compound	functional	remark	barrier height Φ<sub>Bn</sub> [eV]
NiAl(110) [Pm-3m]/Ba<sub>3</sub>V<sub>2</sub>O<sub>8</sub>(0001) [R-3m]	ML-r2SCAN+rVV10 with HSE06 band edges	this method failed a lab check	1.57